Estimated by a model fitted to DFT

ML-estimated HSE06 run on α-Al2O3, Ca on Al's site next to Re on Al's site (remark: shallow levels aren't counted) finished: 0/-1 charge-state transition energy above the VBM = 5.13 eV
ML-predicted HSE06 run on monoclinic HfO2, vacant Hf site beside an Ag atom occupying a Hf site (remark: shallow levels aren't counted) finished: transition level for -6/-7 relative to the VBM = 2.88 eV